Estimates, from a fitted model

ML-estimated enthalpy of formation [eV atom⁻¹]
Na5Ti2SbF18: -3.11
Ca<sub>0.05</sub>Fe<sub>0.95</sub>O: -1.51
TmMn2: -0.14
Co<sub>0.95</sub>Eu<sub>0.05</sub>S<sub>0.89</sub>: -0.58
SrSc<sub>2</sub> (I4/mmm): -0.01
Pd(HS)2: -0.23
CsO<sub>3</sub>: -0.68
Tl<sub>2</sub>Fe<sub>2</sub>HgF<sub>8</sub>: -2.08
Cu<sub>2</sub>ZrO<sub>4</sub>: -2.07
Sb<sub>2</sub>Sr<sub>2</sub>S<sub>7</sub>: -1.01
Ta<sub>2</sub>H<sub>0.9212</sub>Hg<sub>0.0188</sub>: -0.11
Cu<sub>2</sub>O<sub>3</sub>: -0.48
ScTl2F5: -2.97
BiO: -1.03
NiBi2As: -0.11
CeH0.92I0.5F1.5: -2.81